{"formula": "Ag2BeSnTe4", "sg": "I-4", "case": "Be and Sn on each other's sites, charge: 0", "xc": "ML-r2SCAN+rVV10", "close anti-site pair energy [eV]": 0.77}